ML-r²SCAN+U predicts that Ca3VO6 (R-3) has a predicted bandgap energy of 0.00 eV.
ML-DFT (r2SCAN) predicts that C14H9CuN6S (Ama2) has a predicted bandgap energy of 1.02 eV.